Approximate values from a learned model for real and hypothetical materials (not simulated directly).

With ML-r2SCAN, we obtain for amorphous Ta–Co–B (54 at.% Ta, 14 at.% Co and 32 at.% B) (remark: a learned potential made the glass) a formation energy relative to the pure elements of -0.23 eV/atom.
With ML-r2SCAN+rVV10 with HSE06 band edges, we obtain for monolayer α-In2Se3 (tetrahedral In down) on WSi2(110) (remark: this method failed a lab check) an electron barrier height of 0.15 eV.